{"formula": "GaIn2Cu3Se6", "sg": "C2, monoclinic", "case": "substitutional chromium on the copper site (CrCu)", "xc": "ML-DFT-HSE06", "remark": "further charges may be stable", "E(+/0) - E_VBM [eV]": 0.66}
{"formula": "Li4SrP2", "sg": "R-3m", "case": "Mg on Li's site", "xc": "ML-DFT-HSE06", "remark": "further charges may be stable", "E(+/0) - E_VBM [eV]": 1.60}
{"formula": "Hg4Rb3As3F28", "sg": "P21/c, monoclinic", "case": "fluorine-on-rubidium antisite (FRb)", "xc": "ML-r2SCAN with HSE06 band edges", "remark": "further charges may be stable", "E(+/0) - E_VBM [eV]": 1.15}
{"formula": "MgZnSeS", "sg": "R3m", "case": "Al on Mg's site", "xc": "ML-DFT-HSE06", "remark": "further charges may be stable", "E(+/0) - E_VBM [eV]": 3.01}
{"formula": "WSr3N4", "sg": "Pmn21, orthorhombic", "case": "substitutional neodymium on the strontium site (NdSr)", "xc": "ML-r2SCAN with HSE06 band edges", "remark": "further charges may be stable; 4f levels left out", "E(+/0) - E_VBM [eV]": 2.82}
{"formula": "Zn2SnSe4", "sg": "I-4", "case": "Cr on Sn's site", "xc": "ML-DFT-HSE06", "remark": "further charges may be stable", "E(+/0) - E_VBM [eV]": 0.01}
{"formula": "Mg3WN4", "sg": "Pmn21", "case": "O on N's site", "xc": "ML-DFT-HSE06", "remark": "further charges may be stable", "E(+/0) - E_VBM [eV]": 3.77}
{"formula": "Be2Ge2N3P", "sg": "C2, monoclinic", "case": "phosphorus-site vacancy (VP)", "xc": "ML-DFT-HSE06", "remark": "further charges may be stable", "E(+/0) - E_VBM [eV]": 1.66}